{"compound": "InxAl1−xAs (x = 0.1875)/InxGa1−xAs (x = 0.5625) interface, strained to GaAs (110)", "method": "ML-HSE06+SOC", "remark": "this method failed a lab check", "VBO (In0.1875Al0.8125As − In0.5625Ga0.4375As) [eV]": -0.60}
{"compound": "AlP/GaAs1−xPx (x = 0.125) interface, strained to GaAs (110)", "method": "ML-HSE06+SOC", "remark": "this method failed a lab check", "VBO (AlP − GaAs0.875P0.125) [eV]": -0.90}
{"compound": "GaAs1−xPx (x = 0.25)/InxGa1−xP (x = 0.4375) interface, strained to In0.5Al0.5P (110)", "method": "ML-HSE06+SOC", "remark": "this method failed a lab check", "VBO (GaAs0.75P0.25 − In0.4375Ga0.5625P) [eV]": 0.40}
{"compound": "GaP1−xSbx (x = 0.6875)/Hg0.375Cd0.625S0.0625Se0.9375 interface, strained to CdS0.6875Te0.3125 (001)", "method": "ML-HSE06+SOC", "remark": "this method failed a lab check", "VBO (GaP0.3125Sb0.6875 − Hg0.375Cd0.625S0.0625Se0.9375) [eV]": 0.96}
{"compound": "In0.9375Al0.0625As0.875Sb0.125/GaAs0.3125Sb0.6875 on GaSb(110)", "method": "ML-HSE06+SOC", "remark": "this method failed a lab check", "VBO (In0.9375Al0.0625As0.875Sb0.125 − GaAs0.3125Sb0.6875) [eV]": -0.41}
{"compound": "In0.75Ga0.25As0.4375P0.5625/Zn0.125Mg0.875S0.125Se0.875 on GaSb(001)", "method": "ML-HSE06+SOC", "remark": "this method failed a lab check", "VBO (In0.75Ga0.25As0.4375P0.5625 − Zn0.125Mg0.875S0.125Se0.875) [eV]": 1.43}
{"compound": "InAs0.9375Sb0.0625/In0.75Al0.25As on GaSb(110)", "method": "ML-HSE06+SOC", "remark": "this method failed a lab check", "VBO (InAs0.9375Sb0.0625 − In0.75Al0.25As) [eV]": 0.13}
{"compound": "GaP/AlxGa1−xN (x = 0.75) interface, strained to Al0.3125Ga0.6875N (0001)", "method": "ML-HSE06+SOC", "remark": "this method failed a lab check", "VBO (GaP − Al0.75Ga0.25N) [eV]": 1.22}
{"compound": "InxAl1−xP (x = 0.125)/In0.375Al0.5625Ga0.0625As0.9375P0.0625 interface, strained to GaAs (001)", "method": "ML-HSE06+SOC", "remark": "this method failed a lab check", "VBO (In0.125Al0.875P − In0.375Al0.5625Ga0.0625As0.9375P0.0625) [eV]": -0.66}
{"compound": "Cd0.25Mg0.75S0.0625Se0.9375/In0.0625Al0.875Ga0.0625As interface, strained to In0.0625Al0.9375As (001)", "method": "ML-HSE06+SOC", "remark": "this method failed a lab check", "VBO (Cd0.25Mg0.75S0.0625Se0.9375 − In0.0625Al0.875Ga0.0625As) [eV]": -1.12}
{"compound": "InP/In0.6875Al0.3125As0.125P0.875 interface, strained to In0.375Ga0.625As (001)", "method": "ML-HSE06+SOC", "remark": "this method failed a lab check", "VBO (InP − In0.6875Al0.3125As0.125P0.875) [eV]": 0.11}
{"compound": "AlAs1−xPx (x = 0.375)/Hg0.0625Mg0.9375S0.9375Te0.0625 interface, strained to Al0.9375Ga0.0625P (001)", "method": "ML-HSE06+SOC", "remark": "this method failed a lab check", "VBO (AlAs0.625P0.375 − Hg0.0625Mg0.9375S0.9375Te0.0625) [eV]": 1.12}